Surrogate-model predictions

Nb$_4$O$_5$(101) (P4$_2$/nmc) deposited on CoSn(10$\bar{1}$0) (P6/mmm)
functional: surrogate r²SCAN+rVV10
work of separation: 2.3 J/m²

Pm-3m Ni3Ge(100) on C2/m ZnV2O6(10-1)
functional: surrogate r²SCAN+rVV10
remark: this method failed a lab check: work of separation
work of separation: 1.94 J/m²

Ce(001) deposited on Zr-terminated orthorhombic perovskite-type CaZrO$_3$(010)
functional: surrogate r²SCAN+rVV10
remark: this method failed a lab check: a work of adhesion's change between two substrates
work of separation: 1.73 J/m²

Sc(0001) on Pt-ended PtCoO2(0001) (delafossite structure)
functional: surrogate r²SCAN+rVV10
remark: this method has passed no lab check, and failed one on pairs that react
work of separation: 7.01 J/m²

P63/mmc CuScO2(11-20) on P4mm PbTiO3(100)
functional: surrogate r²SCAN+rVV10
work of separation: 1.74 J/m²

P63/mmc Zr(0001) on I-4 Zr3Te(100)
functional: surrogate r²SCAN+rVV10
work of separation: 2.89 J/m²

Pt(100) (Fm$\bar{3}$m) deposited on K$_2$SO$_4$(100) (Pnma)
functional: surrogate r²SCAN+rVV10
remark: this method failed a lab check: work of separation
work of separation: 0.33 J/m²

BaO(100) (Fm$\bar{3}$m) deposited on LaCuO$_2$(01$\bar{1}$2) (R$\bar{3}$m)
functional: surrogate r²SCAN+rVV10
work of separation: 0.87 J/m²

P-3m1 ZrS2(0001) on P21/c Ba2Bi2O5(100)
functional: surrogate r²SCAN+rVV10
work of separation: 0.48 J/m²

TaP(103) (I4$_1$md) deposited on Ti$_2$O$_3$(11$\bar{2}$0) (R$\bar{3}$c)
functional: surrogate r²SCAN+rVV10
work of separation: 1.32 J/m²

Tm(10$\bar{1}$0) (P6$_3$/mmc) deposited on ZrH$_2$(101) (I4/mmm)
functional: surrogate r²SCAN+rVV10
work of separation: 2.32 J/m²

TaSb$_2$(10$\bar{1}$) (C2/m) deposited on Cu$_2$CdSiS$_4$(010) (Pmn2$_1$)
functional: surrogate r²SCAN+rVV10
remark: this method failed a lab check: work of separation
work of separation: 0.4 J/m²

Ga$_2$O$_3$(0001) (R$\bar{3}$c) deposited on ZnTe(100) (F$\bar{4}$3m)
functional: surrogate r²SCAN+rVV10
work of separation: 0.78 J/m²

I41/amd NbBO4(110) on C2/c ZnSiO3(100)
functional: surrogate r²SCAN+rVV10
work of separation: 0.77 J/m²

Ti(0001) deposited on HfO$_2$(110) (polar orthorhombic hafnia type)
functional: surrogate r²SCAN+rVV10
remark: this method failed a lab check: a work of adhesion's change between two substrates
work of separation: 2.71 J/m²

Sr$_3$BiN(110) (Pm$\bar{3}$m) deposited on RbPrSe$_2$(10$\bar{1}$4) (R$\bar{3}$m)
functional: surrogate r²SCAN+rVV10
work of separation: 0.68 J/m²

I4/mcm TlInTe2(110) on P21/c As2S3(010)
functional: surrogate r²SCAN+rVV10
work of separation: 0.28 J/m²

Li(110) (Im$\bar{3}$m) deposited on CoSn(0001) (P6/mmm)
functional: surrogate r²SCAN+rVV10
work of separation: 2.02 J/m²

P63mc CdSe(11-20) on P21/m ZrS3(001)
functional: surrogate r²SCAN+rVV10
work of separation: 0.22 J/m²

Ir$_3$Si(110) (I4/mcm) deposited on Cr$_2$AlC(0001) (P6$_3$/mmc)
functional: surrogate r²SCAN+rVV10
work of separation: 6.09 J/m²

Tm(0001) (P6$_3$/mmc) deposited on Pt(111) (Fm$\bar{3}$m)
functional: surrogate r²SCAN+rVV10
work of separation: 5.47 J/m²

Co(0001) deposited on delafossite-type PtCoO$_2$(11$\bar{2}$0)
functional: surrogate r²SCAN+rVV10
remark: this method has passed no lab check, and failed one on pairs that react
work of separation: 3.13 J/m²

LiCl(100) (Fm$\bar{3}$m) deposited on ZrO$_2$(100) (P4$_2$/nmc)
functional: surrogate r²SCAN+rVV10
work of separation: 1.08 J/m²

Bi(0001) on KBr(110) (rock salt structure)
functional: surrogate r²SCAN+rVV10
remark: this method failed a lab check: a work of adhesion's change between two substrates
work of separation: 0.25 J/m²